Estimates, from a fitted model

# ML-estimated thermal expansion coefficient [10⁻⁶/K]; ML-estimated Young's modulus [GPa]; ML-estimated hardness [GPa]; ML-estimated formation enthalpy [eV/atom]; ML-estimated highest phonon frequency ω_max [wavenumbers]
MnSn$_{4}$ is 20.0 81 1.8 -0.06 177
Fe0.08Cr0.92AgSe2 is 10.1 58 1.6 -0.50 271
K2MnBr4 is 30.8 20.2 0.33 -1.72 193
BaCuGe is 15.3 57 3.1 -0.45 212
TiN$_{2}$ is 7.5 472 23 -1.07 872
CrGe$_{2}$ is 17.8 206 4.9 -0.04 268
SCl$_{4}$ is 38.0 10.9 0.49 -0.30 533
Na$_{2}$PbO$_{3}$ is 20.3 101 2.5 -1.49 489